The numbers that follow are not calculations or measurements: all are machine-learned estimates of what the specified method would give. Some random noise has been added.

In estimated HSE06, the attachment energy (one extra neutral interstitial joining a neutral cluster, positive if bound) associated with a dopant-vacancy complex of composition Si4V in diamond-cubic Ge (#227) after capturing interstitial O is about 2.86 eV.
Estimated E$_{b}$ (neutral defects, energy cost of separating the pair) for the complex formed by hafnium-site vanadium and an interstitial carbon atom in zircon-type hafnium(IV) silicate (estimated HSE06): about 5.2 eV.
Note on Ag (001) on SnO₂ (101) with Cl impurities at 3.7e14 cm⁻² between them (remark: this method failed a lab check: a work of adhesion's change between two substrates): relaxed work of adhesion with estimated r2SCAN+rVV10 is 0.7 J/m².
Applied to the (Ni_B–As_B) defect complex in h-boron nitride, estimated HSE06 gives the binding energy (neutral pair from neutral constituents, positive = bound) as about 1.8 eV.
Result for substitutional Te on the Si site placed at the Sb (arsenic type)-on-Si (001) interface (remark: an idealized interface), estimated r²SCAN level, interfacial dopant segregation energy: -0.8 eV.
At the estimated HSE06 level, the binding energy (positive if they attract) (between neutral defects) for a defect pair of a substitutional bismuth impurity at the aluminum site and a tantalum interstitial defect in AlN is 0.9 eV.
We report the estimated HSE06 neutral-interstitial binding energy for the W_i defect added to a monovacancy with four Sb substituted in its first shell in Si-I as 1.2 eV.
Within the estimated HSE06 approximation, the binding energy (positive if they attract) (between neutral defects) for the arsenic–silver complex (As_{Ge}–Ag_{Ge}) in zinc-blende SiGe (F-43m, chemically ordered alloy) takes the value 1.2 eV.
If you need the relaxed work of separation (cost per unit area of detaching the film, with the impurity on the more favourable face) for the Ag (111)/tetragonal zirconia-structured HfO₂ (101) interface after the addition of P at 0.83 monolayer coverage (remark: not checked against measurements), estimated r²SCAN gives 0.6 J/m².
This section concerns one Mn atom in an interstitial position at the interface of Si (001) with an overlayer of Cu₃Se₂ (relaxed from COD 9009856) (remark: an idealized interface), whose interfacial segregation energy in estimated r²SCAN is about -0.83 eV.
The estimated HSE06 number for the Eb (positive = bound) for neutral defects of the Se–Pt complex (Se_{C}–Pt_{C}) in cubic diamond (carbon) is 2.6 eV.
